Surrogate-model predictions for possibly hypothetical materials (not first-principles results).

1. tetragonal La2PtAu4Ga3 [P-4m2, #115]: ML-r²SCAN position of the reflectivity dip 513 nm
2. SrGa3Al4 [P4/mmm]: ML-r²SCAN position of the reflectivity dip 599 nm
3. rhombohedral Y2HfZnN [R3m, #160]: ML-r²SCAN position of the reflectivity dip 575 nm
4. monoclinic Sr4Cd3Ga2 [C2/m, #12]: ML-r²SCAN position of the reflectivity dip 454 nm
5. monoclinic BaSrLaZn2In6 [Cm, #8]: ML-r²SCAN position of the reflectivity dip 559 nm
6. Y4CF2N [I4/mmm]: ML-r²SCAN position of the reflectivity dip 433 nm
7. tetragonal CaPdAu [I4mm, #107]: ML-r²SCAN position of the reflectivity dip 481 nm
8. tetragonal CaLa2Mg3CoSn7Pd24 [P4/mmm, #123]: ML-r²SCAN position of the reflectivity dip 519 nm
9. monoclinic Ta6W3Re [P2_1/m, #11]: ML-r²SCAN position of the reflectivity dip 505 nm
10. tetragonal Sc6CoRh [I4/mmm, #139]: ML-r²SCAN position of the reflectivity dip 476 nm
11. trigonal Li2Zr2TaAgTe10 [P3m1, #156]: ML-r²SCAN position of the reflectivity dip 476 nm
12. cubic Ta2Mn2Be6AsRu [F-43m, #216]: ML-r²SCAN position of the reflectivity dip 500 nm